Within ML-r2SCAN, amorphous Co63Zr29Y8 (remark: a learned potential made the glass) is found to have a ΔE_form of -0.1 eV atom⁻¹.
UOBi in P4/nmm was studied in ML-r2SCAN, where its ωp equals 3.5 eV.
Within ML-r2SCAN, Ca13Mg2Mn2Co10 in Cm is found to have a B0 of 34 GPa.
Within ML-r2SCAN, crystalline W3ZrC4 on amorphous HfO2 with 7 O/nm² between them (remark: a learned potential made the glass; this method failed a lab check) is found to have an effective workfunction Φ_eff of 4.1 eV.
Within ML-r2SCAN, NbVBi24O41 in P222 is found to have a hole eff. mass of 3.1 mₑ.
Within ML-r2SCAN, BaPdS in Cmcm is found to have an optical permittivity ε_opt of 7.8.
Within ML-r²SCAN with HSE06 band edges, the GaAs(001)/V2Ga5 interface (remark: this method failed a lab check) is found to have an n-type Schottky barrier height of 0.6 eV.
the Mg2Ge(111)/RbLaO2(10-14) heterointerface was studied in ML-r²SCAN+rVV10 with HSE06 band edges, where its ΔEv (Mg2Ge relative to RbLaO2) equals 3.6 eV.
The (10-1) surface of Sc5S6 in C2/m was studied in ML-r2SCAN, where its work function equals 3.2 eV.
MoO3(100) with an InSe(0001) (P63/mmc) overlayer, fit 2 was studied in ML-r²SCAN+rVV10 (remark: this method failed a lab check), where its work per unit area to separate the interface into two free surfaces equals 0.2 J/m².
Chlorine at the oxygen position (Cl(O)) in Sr7Zr(BO3)6 in R-3 (in the growth regime where the defect forms most readily) was studied in ML-r²SCAN with HSE06 band edges (remark: further charges may be stable), where its defect formation enthalpy with the Fermi energy at midgap equals 1.4 eV.
Within ML-r²SCAN+rVV10, melt-quenched amorphous La0.86Si0.14O1.57 (remark: a learned potential made the glass) is found to have a modulus of elasticity of 78 GPa.
Within ML-r2SCAN, the GaN(10-10)/Nb5Si3 interface is found to have an interfacial energy of 1.9 J/m².
SrAs(10-10) with a Pd3B(001) overlayer was studied in ML-r²SCAN+rVV10 (remark: this method failed a lab check), where its work per unit area to separate the interface into two free surfaces equals 2.1 J/m².
Rhenium at the tungsten position (Re(W)) in TeMo2WO12 in Cc was studied in ML-r²SCAN with HSE06 band edges (remark: further charges may be stable), where its (1+/0) thermodynamic transition level above the valence band edge equals 2.6 eV.
GeSb2Te4(0001) with a Nb3Ge(110) overlayer was studied in ML-r²SCAN+rVV10 with HSE06 band edges (remark: this method failed a lab check), where its n-type Schottky barrier height equals 0.1 eV.